Estimates, from a fitted model

compound | ML-estimated thermal conductivity [W/(cm K)]
Rb0.6K1.4GeF6 0.017
Sn0.0101Ti0.9969S2 0.054
HfZrSb 0.14
Ho<sub>1.99</sub>Ni<sub>0.01</sub>O<sub>3</sub> 0.08
Ni<sub>0.97</sub>Mg<sub>0.03</sub>F<sub>2</sub> 0.09
RhRu<sub>1.83</sub>Cu<sub>0.17</sub>Sb 0.13
Zn0.33Mn0.67Se 0.028
CdSm2S4 0.023
YZn<sub>3</sub>As<sub>3</sub> 0.029
Tl4CoO3 0.018
CeOInSe<sub>2</sub> (P4/nmm, no. 129) 0.011
Cd<sub>0.38</sub>Mn<sub>0.62</sub>Te 0.016
TeCl<sub>3.92</sub>Br<sub>0.08</sub> 0.0059
Al2Mo15S19 0.026
Rb3Bi2I6Cl3 0.0024
KTbP<sub>4</sub>O<sub>12</sub> 0.019